Sc2Hf3N4 (Immm) by ML-r2SCAN => estimated band gap 0.00 eV
a-Se0.45As0.29S0.26 by ML-r2SCAN (remark: a learned potential made the glass) => static dielectric constant 9.2
PtCoO2/BAs(001) interface by ML-r2SCAN with HSE06 band edges (remark: this method failed a lab check) => electron barrier 1.31 eV
monoclinic SrGeN2 (P21/c), (100) face by ML-RPBE => adsorption energy of OOH by RPBE 3.24 eV
monoclinic Mg2BeZnSeO7 (Cm) by ML-r2SCAN => bulk modulus 147 GPa
GaAs0.0625Sb0.9375/MgSe0.8125Te0.1875 on GaSb(001) by ML-HSE06 + spin-orbit coupling (remark: this method failed a lab check) => electron barrier from the first layer into the second 0.46 eV
amorphous silicon zirconium oxynitride (Zr/(Si+Zr) = 0.04, N/(N+O) = 0.45) by ML-r2SCAN with HSE06's shift (remark: a learned potential made the glass; this method failed a lab check) => estimated Tauc gap 4.19 eV
rhombohedral Zn2Sm2O5 (R3m) by ML-r2SCAN => bulk modulus 141 GPa
a-Se0.48S0.37Si0.15 by ML-r2SCAN+rVV10 (remark: a learned potential made the glass) => formation energy -0.17 eV/atom
MgWMoN4 (P2/m), Al on W's site, in the growth that favours it most by ML-r2SCAN with HSE06 band edges (remark: further charges may be stable) => formation energy with Fermi level in mid gap 1.01 eV
ErMg(110)/monoclinic ZrO2(11-1) by ML-r2SCAN+rVV10 with HSE06 band edges (remark: this method failed a lab check; 4f levels left out) => electron barrier 0.71 eV
InP/AlAs0.5625Sb0.4375 on InP(001) by ML-HSE06 + spin-orbit coupling (remark: this method failed a lab check) => electron barrier from the first layer into the second 0.57 eV
TaC/Ga2AsSb(001) interface by ML-r2SCAN => interface energy 1.41 J/m²
orthorhombic NdMg5Ni (Cmcm) by ML-r2SCAN => shear modulus 25.5 GPa
orthorhombic Ca2ZnAsP (Cmc21), antisite P on the Zn sublattice, in the growth that favours it most by ML-r2SCAN+rVV10 with HSE06 band edges (remark: further charges may be stable) => formation energy with Fermi level in mid gap 1.98 eV
orthorhombic Mg2HfP6 (Cmmm) by ML-r2SCAN => phonon-limited resistivity at 300 K 37.8 μΩ cm
Al8O7Cl8 (P-1), O vacancy by ML-r2SCAN with HSE06 band edges (remark: further charges may be stable) => transition level above valence band (+1/0) 1.51 eV
hexagonal Nb6TaSi2 (P-62m) by ML-r2SCAN => plasma frequency 3.10 eV
Sc3In (P4/nmm) by ML-r2SCAN => phonon-limited resistivity at 300 K 53 μΩ cm
tetragonal Ga4SbP3 (P4/mmm), diffusion of interstitial Ga, ion charge: 3, path: the easiest by ML-r2SCAN on a learned potential's paths => migration barrier 0.41 eV
Tl impurity in Al at T = 800 K by ML-r2SCAN => free energy of segregation to grain boundaries -0.74 eV
amorphous B1O0.91N0.39 on 4H-SiC by ML-r2SCAN with hybrid band edges (remark: a learned potential made the glass; this method failed a lab check) => electron barrier 3.44 eV
cubic Ni6MoO8 (Fm-3m), (311) face by ML-RPBE => adsorption energy of N by RPBE 0.27 eV
Ta2Co3Ni15Rh10 (P4/mmm), (101) surface by ML-r2SCAN => work function 4.65 eV